Output of a DFT surrogate (not simulated directly).

Compound  Theory  Remark  Elastic modulus (E) [GPa]
non-crystalline tin tantalum oxide (Ta/(Sn+Ta) = 0.17)  ML-r2SCAN+rVV10  a learned potential made the glass  122
non-crystalline titanium tellurium oxide (Ti0.88Te0.12O2)  ML-r2SCAN+rVV10  a learned potential made the glass  106